ML estimates for possibly hypothetical materials (not simulated directly)

At the ML-r2SCAN meta-GGA level, FePTe (P21/c) shows a hole mass of 2.05 m_e.
At the ML-r2SCAN+rVV10 with HSE06 band edges level, the Al2O3(01-12) (R-3c)/RbHoSe2(10-14) (R-3m) heterojunction (remark: 4f levels left out) shows a valence offset (film less substrate) of -2.96 eV.
At the ML-r2SCAN with HSE06's shift level, melt-quenched amorphous La32Na21Te47 (at.%) (remark: a learned potential made the glass; this method failed a lab check) shows an estimated Tauc gap of 2.10 eV.
At the ML-r2SCAN+rVV10 level, sulfur dissolved at low concentration in Sb (No. 166) shows a heat of solution from its element of 0.23 eV.
According to ML-r2SCAN meta-GGA, Zr5GaSnW2N8 (No. 187) has an estimated band gap of 0.00 eV.
At the ML-r2SCAN+rVV10 level, melt-quenched amorphous (SnO2)0.667(In2O3)0.173(P2O5)0.16 (remark: a learned potential made the glass) shows a Young's modulus of 96 GPa.
According to ML-r2SCAN+rVV10, Mn2Te3 (No. 166) (remark: without LO-TO splitting) has a top optical phonon of 207 cm-1.
According to an ML model of a dielectric-dependent hybrid + SOC, β-Al1.5In0.5O3/β-In0.25Ga1.75O3 on β-AlGaO3(−201) (remark: this method failed a lab check) has a hole barrier from the first layer into the second of -0.18 eV.
According to ML-HSE06 hybrid DFT, La4Ga6O15 (No. 115) has an estimated band gap of 4.63 eV.
According to ML-r2SCAN with hybrid band edges, amorphous Ta0.6Mg0.4O1.9 on Si (remark: a learned potential made the glass; this method failed a lab check) has an electron barrier of 1.07 eV.
According to an ML model of a dielectric-dependent hybrid + SOC, a KTaO3/KSb0.25Ta0.75O3 heterostructure on Ba0.5Pb0.5TiO3(001) (remark: this method failed a lab check) has a hole barrier from the first layer into the second of 0.18 eV.
At the ML-r2SCAN meta-GGA level, Ti3Ir on a Si(110) substrate, with P segregation shows an interface energy of -0.23 J/m².
According to ML-r2SCAN+rVV10, C4H10N2O (No. 14) has an estimated band gap of 5.33 eV.
According to ML-r2SCAN meta-GGA, Ba4Sc2Ti2O (No. 164) has a plasma frequency of 1.75 eV.
At the ML-r2SCAN+rVV10 with HSE06 band edges level, antisite Cu on the Sn sublattice (CuSn) in CuAlSnTe4 (No. 82) (growth conditions giving the lowest defect formation energy) (remark: further charges may be stable) shows a formation energy with Fermi level in mid gap of 1.06 eV.
According to an ML model of a dielectric-dependent hybrid + SOC, a KTaO3/SrSn0.5Zr0.5O3 heterostructure on KNbO3(001) (remark: this method failed a lab check) has an electron barrier from the first layer into the second of 2.68 eV.
At the ML-r2SCAN+rVV10 level, a SrS(100) (Fm-3m)/TiAlN2(001) (P4/mmm) [rock salt (100)] stack (remark: this method failed a lab check) shows a work of separation of 0.84 J/m².
According to ML-r2SCAN meta-GGA, a neutral Ge vacancy in LiFe6Ge5 (Cmmm) (Ge-rich) has a defect formation energy of 0.97 eV.
At the ML-r2SCAN meta-GGA level, YTi3Al7B4Ru3 (No. 13) shows a shear modulus of 114 GPa.
According to ML-r2SCAN meta-GGA, a (011)-oriented surface of La3SbO7 (No. 20) (from the bulk band edges) has an ionization energy of 5.95 eV.
According to ML-r2SCAN meta-GGA, SiO2/HfO2 (amorphous, oxide dipole layer with Pb/Nb = 75/25) (remark: a learned potential made the glass; this method failed a lab check; the HfO2 is largely crystalline) has a threshold shift of -0.725 V.
At the ML-HSE06 hybrid DFT level, RbMg2InAl6P2O18 (No. 166) shows an estimated band gap of 5.37 eV.
At the ML-r2SCAN+rVV10 with HSE06 band edges level, As-site O (OAs) in Ca5Sn2As6 (No. 55) (growth conditions giving the lowest defect formation energy) (remark: further charges may be stable) shows a formation energy with Fermi level in mid gap of 1.47 eV.
At the ML-r2SCAN meta-GGA level, the (110) surface of ScZr5In2 (Pbam) shows a work function of 3.69 eV.